# Learned estimates of DFT results for real and hypothetical materials (not first-principles results)

According to ML-r2SCAN with HSE06's shift, NbAsTe glass (atomic ratio Nb:As:Te = 38:19:43) (remark: a learned potential made the glass; this method failed a lab check) has an estimated Tauc bandgap Eg of 1.50 eV.